ML-DFT (r2SCAN) gives MgPd₃Hf₂ (space group R3̄m, rhombohedral) a K0 of 145 GPa.
ML-r2SCAN+rVV10 predicts that Pb4SeS3 (space group Cmmm) has a K0 of 59 GPa.
ML-r2SCAN+rVV10 predicts that Cu₉MnK₇O₁₂ (space group I4/mmm, tetragonal) has a K0 of 44.2 GPa.
ML-DFT (r2SCAN) gives Zn₂ScGe (space group Fm3̄m, cubic) a K0 of 89 GPa.
ML-DFT (r2SCAN) gives Rb3KAg2(PO4)2 (space group P21/m) a K0 of 39.3 GPa.
ML-r2SCAN+rVV10 predicts that In₂MnHg₄Te₈ (space group I4̄m2, tetragonal) has a K0 of 36.3 GPa.
ML-DFT-PBEsol predicts that WMo₂Ti₇Zr₁₄C₂₄ (space group P2/m, monoclinic) has a K0 of 259 GPa.
ML-DFT (r2SCAN) gives Ni₃ZnO₄ (space group R3̄m, rhombohedral) a K0 of 212 GPa.